Estimates for ideal, clean interfaces

ZrTe(10-10)/CdSnAs2(110)
functional: estimated r²SCAN+rVV10
remark: this method failed a lab check: work of separation
work of separation W_sep: 0.28 J/m^2

CaPtO3(010)/PbTi3O7(001)
functional: estimated r²SCAN+rVV10
work of separation W_sep: 1.66 J/m^2